Machine-learning estimates, not calculations

| crystal | space group | system | functional | remark | result |
|---|---|---|---|---|---|
| sapphire (aluminium oxide) | - | beryllium dopant on an aluminum site next to a calcium dopant on an aluminum site (Be(Al)–Ca(Al)) | surrogate DFT-HSE06 | - | pair binding energy (neutral defects, positive if bound) 1.14 eV |
| monoclinic HfO2 | P21/c | F on O's site next to interstitial Cu | surrogate DFT-HSE06 | shallow levels aren't counted | (2+/0) thermodynamic transition level below the conduction band edge 1.2 eV |
| 4H-carborundum | - | gallium dopant on a silicon site next to a zinc dopant on a silicon site (Ga(Si)–Zn(Si)) | ML-predicted DFT-HSE06 | - | pair binding energy (Ga(Si)^{-} + Zn(Si)^{2-} -> (Ga(Si)–Zn(Si))^{3-}, positive if bound) -1.01 eV |
| wurtzite GaN | P63mc | C on N's site next to interstitial F | surrogate DFT-HSE06 | - | pair binding energy (C(N)^{0} + F(i)^{-} -> (C(N)–F(i))^{-}, positive if bound) 0.63 eV |
| diamond cubic elemental silicon | - | palladium-vacancy complex (Pd(Si)–Va(Si)) | surrogate DFT-HSE06 | shallow levels aren't counted | (-/2-) thermodynamic transition level above the valence band edge 0.82 eV |
| β-gallia | C2/m | aluminum dopant on a gallium site next to an iron dopant on a gallium site (Al(Ga)–Fe(Ga)) | surrogate DFT-HSE06 | - | pair binding energy (neutral defects, positive if bound) 0 eV |